Approximate values: calculated results with some random noise added.

Note on the germanium–hydrogen complex (Ge_{C}–H_{i}) in cubic diamond (C) (remark: Ge_C–H_i(0) is lower with its parts further apart): binding energy (> 0 is attractive) for Fermi energy at mid-gap with approximate HSE06 is -0.3 eV.
Based on approximate PBE0, the binding energy (> 0 is attractive) for In_{Sn}^{×} + Nb_{Sn}^{•} → (In_{Sn}-Nb_{Sn})^{•} for the indium–niobium complex (In_{Sn}–Nb_{Sn}) in rutile SnO2 is estimated at about 0.80 eV.
In approximate HSE06, the binding energy (> 0 is attractive) for Fermi energy at the valence band edge associated with Si on Ga's site next to Zn on Ga's site in wurtzite GaN (P63mc) is about 0.53 eV.
Note on the hafnium–vacancy complex (Hf_{Si}–v_{Si}) in β-Si3N4 (P63/m) (remark: the host may rearrange around Hf_Si–v_Si(-2); Hf_Si–v_Si can rearrange into a lower defect; v_Si can rearrange into a lower defect): binding energy (> 0 is attractive) for Hf_{Si}^{×} + v_{Si}′′ → (Hf_{Si}-v_{Si})′′ with approximate PBE0 is 1.1 eV.
For the molybdenum–hydrogen complex (Mo_{W}–H_{i}) in 2H-WSe2, the binding energy (> 0 is attractive) for Fermi energy at the valence band edge expected from approximate HSE06 is about 0.1 eV.
Approximate HSE06 | the chlorine–tantalum complex (Cl_{Se}–Ta_{W}) in 2H-WSe2 (P63/mmc) | binding energy (> 0 is attractive) for Fermi energy at the conduction band edge | about 0.58 eV
